Surrogate-model predictions

formula & space group & case & method & remark & result \\
\hline
4H-SiC & - & fluorine–sulfur complex (F$_\text{C}$–S$_\text{Si}$) & ML-estimated HSE06 hybrid DFT & shallow levels aren't counted & triple donor level (+3/+2) above E$_{v}$ 1 eV \\
alpha-Al2O3 & R-3c & As on O's site next to a vacancy of Al & estimated HSE06 hybrid DFT & - & pair binding energy for As$_\text{O}^{+2}$ + Va$_\text{Al}^{-2}$ -> (As$_\text{O}$-Va$_\text{Al}$)$^{0}$ (isolated defects minus complex) 5.48 eV \\
sinoite (Si$_{2}$N$_{2}$O) & - & potassium–lithium complex (K$_\text{i}$–Li$_\text{i}$) & ML-HSE06 hybrid DFT & - & pair binding energy for neutral pair from neutral constituents (isolated defects minus complex) 3.3 eV \\
baddeleyite (ZrO$_{2}$) & - & tin–oxygen complex (Sn$_\text{Zr}$–O$_\text{i}$) & estimated HSE06 hybrid DFT & - & pair binding energy for Sn$_\text{Zr}^{0}$ + O$_\text{i}^{+2}$ -> (Sn$_\text{Zr}$-O$_\text{i}$)$^{+2}$ (isolated defects minus complex) 0.13 eV \\
GaN & P63mc & Ni migration by the interstitial mechanism, wurtzite, charge +1 & ML-estimated HSE06 hybrid DFT & - & migration barrier 0.87 eV \\
wurtzite ZnO & P6$_{3}$mc & molybdenum–phosphorus complex (Mo$_\text{Zn}$–P$_\text{O}$) & surrogate HSE06 hybrid DFT & - & pair binding energy for Mo$_\text{Zn}^{+2}$ + P$_\text{O}^{0}$ -> (Mo$_\text{Zn}$-P$_\text{O}$)$^{+2}$ (isolated defects minus complex) 1.58 eV \\
α-BeO & - & cobalt–sodium complex (Co$_\text{i}$–Na$_\text{i}$) & surrogate HSE06 hybrid DFT & shallow levels aren't counted & triple donor level (+3/+2) above E$_{v}$ 3.08 eV \\
monoclinic HfO2 & P21/c & Cd on Hf's site next to interstitial Mn & ML-HSE06 hybrid DFT & - & pair binding energy for Cd$_\text{Hf}^{-2}$ + Mn$_\text{i}^{+3}$ -> (Cd$_\text{Hf}$-Mn$_\text{i}$)$^{+1}$ (isolated defects minus complex) 2.34 eV \\
c-Si & - & sodium–lithium complex (Na$_\text{Si}$–Li$_\text{i}$) & estimated HSE06 hybrid DFT & - & pair binding energy for Na$_\text{Si}^{-1}$ + Li$_\text{i}^{+1}$ -> (Na$_\text{Si}$-Li$_\text{i}$)$^{0}$ (isolated defects minus complex) 0.9 eV \\
zinc-blende GaAs & F-43m & Na on Ga's site next to interstitial H & ML-estimated HSE06 hybrid DFT & - & pair binding energy for Na$_\text{Ga}^{-1}$ + H$_\text{i}^{+1}$ -> (Na$_\text{Ga}$-H$_\text{i}$)$^{0}$ (isolated defects minus complex) 1.09 eV \\
cubic BN & F-43m & oxygen–tantalum complex (O$_\text{N}$–Ta$_\text{B}$) & estimated HSE06 hybrid DFT & shallow levels aren't counted & triple donor level (+3/+2) above E$_{v}$ 2.01 eV \\
rhombohedral LaAlO$_{3}$ & R-3c & Sn$_\text{i}$ migration, rhombohedral, doubly positive & estimated HSE06 hybrid DFT & - & migration barrier 1.38 eV \\
bixbyite In$_{2}$O$_{3}$ & Ia-3 & bromine–fluorine complex (Br$_\text{O}$–F$_\text{i}$) & ML-HSE06 hybrid DFT & - & pair binding energy for Fermi energy at mid-gap (isolated defects minus complex) 0.69 eV \\
cubic AlAs & F-43m & vacancy-assisted diffusion of substitutional iodine on arsenic sites, zinc-blende, singly negative & ML-r2SCAN meta-GGA & - & migration barrier 3.13 eV \\
Au & Fm-3m & F migration by the interstitial mechanism, fcc & estimated r2SCAN meta-GGA & - & migration barrier 0.31 eV \\
CuAu-I ordered InGaAs2 & P-4m2 & Be on Ga's site next to Ti on Ga's site, an ordered alloy & surrogate HSE06 hybrid DFT & - & pair binding energy for Be$_\text{Ga}^{-1}$ + Ti$_\text{Ga}^{+1}$ -> (Be$_\text{Ga}$-Ti$_\text{Ga}$)$^{0}$ (isolated defects minus complex) 0.26 eV \\
2H-WSe$_{2}$ & - & chromium–manganese complex (Cr$_\text{i}$–Mn$_\text{i}$) & estimated HSE06 hybrid DFT & - & pair binding energy for Fermi energy at the valence band edge (isolated defects minus complex) -1.12 eV \\
cubic C & Fd-3m & B$_\text{i}$ migration, diamond-cubic, net charge 0 & ML-r2SCAN meta-GGA & - & migration barrier 1.47 eV \\
cuprite Cu$_{2}$O & - & chromium–fluorine complex (Cr$_\text{i}$–F$_\text{i}$) & ML-predicted HSE06 hybrid DFT & - & pair binding energy for Cr$_\text{i}^{+1}$ + F$_\text{i}^{-1}$ -> (Cr$_\text{i}$-F$_\text{i}$)$^{0}$ (isolated defects minus complex) 0.96 eV \\
monoclinic HfZrO$_{4}$ & Pc & arsenic–lithium complex (As$_\text{O}$–Li$_\text{i}$), atomically ordered alloy & surrogate HSE06 hybrid DFT & - & pair binding energy for neutral pair from neutral constituents (isolated defects minus complex) 3.29 eV \\
cubic GaP & F-43m & vacancy-assisted diffusion of substitutional niobium on gallium sites, zinc-blende, singly negative & ML-estimated HSE06 hybrid DFT & - & migration barrier 2.23 eV \\
monoclinic Ga$_{2}$O$_{3}$ & C2/m & Si$_\text{i}$ migration, β-phase, doubly positive & ML-estimated r2SCAN meta-GGA & - & migration barrier 1.01 eV \\
wurtzite AlN & - & arsenic–iron complex (As$_\text{Al}$–Fe$_\text{Al}$) & estimated HSE06 hybrid DFT & shallow levels aren't counted & double donor level (+2/+1) above E$_{v}$ 2.22 eV \\